Estimates for ideal, clean interfaces

Fm-3m ErAs(100) on Pm-3m HoHg(100) by ML-predicted r2SCAN+rVV10 -> work of separation 2 J/m²
discandium carbide (0001)/tetragonal barium titanate (100) interface by ML-predicted r2SCAN+rVV10 (remark: this method failed a lab check: work of separation) -> work of separation 2.9 J/m²
Ba₂Nb₅O₉(001)/lithium bromide (100) interface by ML-predicted r2SCAN+rVV10 (remark: this method failed a lab check: work of separation) -> work of separation 0.69 J/m²
YPd₃(111)/thorium monoselenide (100) interface by ML-predicted r2SCAN+rVV10 -> work of separation 2.07 J/m²
TaRu(111)/cadmium chloride (0001) interface by ML-predicted r2SCAN+rVV10 (remark: this method failed a lab check: work of separation) -> work of separation 0.66 J/m²
indium(110)/trinickel boride (010) interface by ML-predicted r2SCAN+rVV10 -> work of separation 3.16 J/m²
Pd₃Sn(111)/beryllium oxide (0001)B interface by ML-predicted r2SCAN+rVV10 (remark: this method failed a lab check: work of separation) -> work of separation 1.33 J/m²
P-421c Pd4S(100) on P-3m1 Ba5Nb4O15(0001) by ML-predicted r2SCAN+rVV10 (remark: this method failed a lab check: work of separation) -> work of separation 1.16 J/m²
YPt₂(110)/tantalum nitride (101̄1) (P6̄2m) interface by ML-predicted r2SCAN+rVV10 -> work of separation 3 J/m²
P63/mmc Be(0001) on Fm-3m Ac(110) by ML-predicted r2SCAN+rVV10 -> work of separation 2.02 J/m²
indium(110)/scandium disilicate (110) interface by ML-predicted r2SCAN+rVV10 (remark: this method failed a lab check: work of separation) -> work of separation 0.37 J/m²
ErMg(100)/dimolybdenum boride (001) interface by ML-predicted r2SCAN+rVV10 -> work of separation 3.88 J/m²